ML estimates for real and hypothetical materials (not calculations):

formula; space group; case; method; remark; result
amorphous Si71Al17Ti12 oxide; -; -; ML-r2SCAN+rVV10; a learned potential made the glass; Young's modulus 70 GPa
Ga4MnRh3(1 0 2) surface; #123; -; ML-r²SCAN; -; surface energy 1.4 J/m2
Re3Ir on amorphous SiO2; -; -; ML-r²SCAN; a learned potential made the glass; unrelaxed work of separation 1.1 J/m²
LaLuO6RaTi; #7; -; ML-r²SCAN; -; formation energy -3.5 eV/atom
Ta-terminated TaB2(0001) (aluminium diboride type)/CuAu(101) interface; -; -; ML-r2SCAN+rVV10; this method failed a lab check; work of separation 4.1 J/m²
amorphous Al52Si30Y18 oxynitride with 8% N; -; -; ML-r²SCAN; a learned potential made the glass; static dielectric constant 9
CoNiO12V4; #5; -; ML-r2SCAN+U; -; formation energy -2.1 eV/atom
AlCrSe3; #62; interstitial Cr (Cr_i) diffusion, ion charge: 1, path: the easiest; ML-r2SCAN+rVV10 on a learned potential's paths; -; migration barrier 1.0 eV